{"formula": "Zr₁₆Al₃GaSiGe₃N₈", "sg": "P3", "xc": "ML-r²SCAN", "bulk modulus K [GPa]": 159}
{"formula": "LiMgSb", "sg": "P6₃mc", "xc": "ML-r²SCAN+rVV10", "bulk modulus K [GPa]": 39.6}
{"formula": "Sc₄BS₃", "sg": "I4/mmm", "xc": "ML-r²SCAN", "bulk modulus K [GPa]": 104}
{"formula": "LuZrFe₂", "sg": "P4/mmm", "xc": "ML-r²SCAN", "bulk modulus K [GPa]": 86}